Estimates, from a fitted model

For each compound: ML-estimated Debye temperature Θ_D [K]; ML-estimated highest zone-centre phonon frequency [cm-1]; ML-estimated fusion temperature [K]; ML-estimated total thermal conductivity [W m⁻¹ K⁻¹]
Y$_{4.9}$Tb$_{0.1}$Mg$_{24}$: 345, 290, 979, 25.3
Si$_2$O$_3$: 478, 1100, 1046, 14.1
EuP2Pb2 (I4/mmm, No. 139): 174, 250, 1259, 1.54
Ni$_{0.9}$Pd$_{0.1}$Te$_2$ (P$\bar{3}$m1, No. 164): 219, 220, 1082, 20.5
Zr$_{0.9}$H$_{0.1}$N$_{0.935}$ (Fm$\bar{3}$m, No. 225): 591, 630, 3045, 60
Co$_{2.82}$AlTb$_3$Fe$_{0.18}$: 250, 300, 1197, 2.54
Ni0.9Co0.1S2: 421, 460, 1211, 4.70
Co$_{0.27}$Ti$_{0.73}$ (Im$\bar{3}$m, No. 229): 366, 300, 1473, 9.5
MoCrBa$_4$O$_8$ (C2/m, No. 12): 341, 730, 1786, 1.49
Bi$_6$NiO$_{10}$: 243, 630, 1190, 1.35
Y$_3$Se: 264, 190, 1912, 5.3
Be$_4$TlLu: 372, 620, 1626, 24.2
Mo$_2$La: 212, 260, 1681, 14.9
ZnCaSbF: 244, 300, 1316, 1.93
Mo$_6$Ni$_6$Al: 420, 360, 1667, 12.6
MgNiZr4: 263, 260, 1264, 4.99
LaPd3P: 226, 310, 1494, 13.3
FeSc$_6$As$_2$: 362, 290, 1748, 2.90
Pd$_6$In$_5$Ce$_3$: 192, 180, 1385, 13.8
SrZn$_{1.2}$Cd$_{0.8}$As$_2$ (P$\bar{3}$m1, No. 164): 274, 200, 1363, 2.31
Pd$_2$Hf$_4$O: 184, 390, 1927, 2.26
Sn$_2$Mg$_3$: 288, 220, 925, 9.2
InCuGe3: 248, 230, 648, 27.1
Tl$_2$Y$_3$S$_2$: 237, 300, 1688, 12.3
Ni$_4$Sb$_{10.2}$Sn$_{1.8}$: 236, 220, 924, 18.7
AlCs$_2$: 74.5, 240, 459, 4.69
Sr2VGaN4: 406, 870, 1854, 3.81
TaSiSe2: 237, 450, 1442, 8.6
Yb$_2$Se: 195, 130, 1752, 2.34
Sn$_2$YNi$_2$: 269, 230, 1536, 24.1
LuAlC2: 485, 960, 2196, 21.4
Nd$_2$Rb$_3$Se$_2$F$_5$: 263, 350, 1347, 1.61